Neural-network predictions for real and hypothetical materials (not first-principles results).

We ran ML-HSE06 with spin–orbit coupling on the junction between Al<sub>0.75</sub>Ga<sub>0.25</sub>N and In<sub>0.25</sub>Al<sub>0.6875</sub>Ga<sub>0.0625</sub>N, strained to GaN (10−10) (remark: this method failed a lab check) and found that its hole barrier from the first layer into the second is -0.2 eV.
When the junction between In<sub>0.3125</sub>Al<sub>0.6875</sub>P and Al<sub>0.3125</sub>Ga<sub>0.6875</sub>As<sub>0.5625</sub>Sb<sub>0.4375</sub>, strained to GaAs (001) is calculated with ML-HSE06 with spin–orbit coupling (remark: this method failed a lab check), the hole barrier from the first layer into the second is -1.3 eV.
We ran ML-HSE06 with spin–orbit coupling on the junction between Ge<sub>0.90625</sub>Sn<sub>0.09375</sub> and Al<sub>0.1875</sub>Ga<sub>0.8125</sub>As<sub>0.875</sub>P<sub>0.125</sub>, strained to Si<sub>0.75</sub>Ge<sub>0.25</sub> (110) (remark: this method failed a lab check) and found that its hole barrier from the first layer into the second is 1.0 eV.
When MgS0.4375Se0.5Te0.0625/In0.25Ga0.75As0.5Sb0.5 on InP(001) is calculated with ML-HSE06 with spin–orbit coupling (remark: this method failed a lab check), the hole barrier from the first layer into the second is -2.1 eV.
We ran ML-HSE06 with spin–orbit coupling on the junction between Al<sub>0.3125</sub>Ga<sub>0.6875</sub>As and Zn<sub>0.875</sub>Mg<sub>0.125</sub>Se, strained to GaAs (001) (remark: this method failed a lab check) and found that its hole barrier from the first layer into the second is 0.9 eV.
We ran ML-HSE06 with spin–orbit coupling on the junction between CdSe and AlP, strained to InP (001) (remark: this method failed a lab check) and found that its hole barrier from the first layer into the second is -0.2 eV.
We ran ML-HSE06 with spin–orbit coupling on GaAs0.5Sb0.5/In0.3125Ga0.6875P on InP(001) (remark: this method failed a lab check) and found that its hole barrier from the first layer into the second is 0.5 eV.
We ran ML-HSE06 with spin–orbit coupling on the junction between In<sub>0.75</sub>Al<sub>0.25</sub>As<sub>0.1875</sub>P<sub>0.8125</sub> and GaAs<sub>0.9375</sub>Sb<sub>0.0625</sub>, strained to GaAs (110) (remark: this method failed a lab check) and found that its hole barrier from the first layer into the second is -0.4 eV.